Surrogate-model predictions

Formula; Case; Functional; Migration barrier [eV]
zinc-blende ZnTe; carbon hopping between interstitial positions, neutral charge state; ML-r²SCAN; 0.62